Formula & Symmetry & Functional & Result \\
\hline
orthorhombic CrCuO4 & Pnma & ML-r2SCAN+U & vibrational energy at 0 K 75 meV atom⁻¹ \\
tetragonal Nb5V & P4/mmm & ML-r2SCAN & lowest plasmon energy 10.4 eV \\
monoclinic EuBiSr2O6 & P2_1/c & ML-r2SCAN shifted to the HSE06 gap & photon energy at which the direct absorption coefficient reaches 1 μm⁻¹ 3.24 eV \\
orthorhombic Cs4BAlBi4 & Pnma & ML-DD-r2SCANH with spin-orbit coupling & DD-r2SCANH minimum direct gap minus fundamental gap 0.053 eV \\
Ba4Te2SeO & P2/m & ML-r2SCAN+rVV10 & Debye velocity 2.15 km s⁻¹ \\
rhombohedral RhInSr3O6 & R-3c & ML-r2SCAN & average LO phonon energy 53.0 meV \\
SnPdIn6 & P4/mmm & ML-r2SCAN & interband contribution to ε2 at 0.75 eV 77 \\
orthorhombic MoZrO5 & P222 & ML-r2SCAN+rVV10 & predicted Eg^dir 3.03 eV \\
monoclinic CuCa2TeO6 & Cm & ML-r2SCAN+U and HSE06 & largest shear piezoelectric modulus d 20.9 pC/N \\
tetragonal AuPdY & I4mm & ML-r2SCAN & Fermi-level density of states g(EF) in the presence of SOC 0.480 per eV per atom \\
monoclinic Pd2Ag3Ti10S12O8 & P2_1/m & ML-r2SCAN & N(EF) 0.236 per eV per atom \\
tetragonal In4Au3NiLa2 & P-4m2 & ML-r2SCAN & lowest plasmon energy 11.4 eV \\
tetragonal GaRuBi2 & P4/mmm & ML-r2SCAN & reflectivity (650 nm) 57.9 % \\
monoclinic SnY6Te5 & C2/m & ML-r2SCAN+rVV10 & interband contribution to ε2 at 1 eV 2.27 \\
monoclinic InVSb6 & C2/m & ML-r2SCAN+rVV10 & ρλ along the most favorable axis 63.4 ×10⁻¹⁶ Ω m² \\
monoclinic Cu4Ca3Ge2 & C2/m & ML-r2SCAN & ⟨ε2^inter⟩ (800–2500 nm) 30.1 \\